Estimated by a model fitted to DFT

When vacancy-mediated Zn diffusion on the C sublattice in diamond-cubic C (2+ charge state) is calculated with ML-estimated r²SCAN, the migration barrier is 7.23 eV.